| Crystal | Symmetry | Functional | Predicted bandgap [eV] |
|---|---|---|---|
| ordered CoRu$_{2}$Sn$_{0.5}$Ge$_{0.5}$ | R$\bar{3}$m, rhombohedral | ML-DFT (r2SCAN) | 0.0 |
| Sr$_{2}$SnSi$_{2}$ | Cmmm, orthorhombic | ML-DFT (r2SCAN) | 0.0 |
| C11H16Cl2As2OPd | C2 | ML-r2SCAN+rVV10 | 2.6 |
| YTi$_{2}$NbN$_{2}$ | R3, rhombohedral | ML-DFT (r2SCAN) | 0.0 |